Estimated by a model fitted to DFT

c-In2O3, complex of S at an O site and substitutional W on the In sublattice by ML-estimated HSE06 → binding energy with pair and constituents neutral -0.03 eV
4H-SiC (P63mc), substitutional P on the Si sublattice paired with a C vacancy by ML-predicted HSE06 → association energy for P_Si(+1) + v_C(0) → P_Si–v_C(+1) 1.15 eV
zinc-blende ZnS, Ti-on-Zn substitution with Te occupying one S site as its nearest neighbour by ML-predicted HSE06 (remark: shallow levels aren't counted) → +1/0 charge-state transition energy above the VBM 2.04 eV
rutile TiO2, 1NN complex of a vacant Ti site with Li at an interstitial site by surrogate HSE06 → binding energy (positive if they attract) (v_Ti(-4) + Li_i(+1) → v_Ti–Li_i(-3)) 0.91 eV